According to ML-DFT-HSE06, Ca2InTaO6 [P21/c] has an ε∞ of 3.92.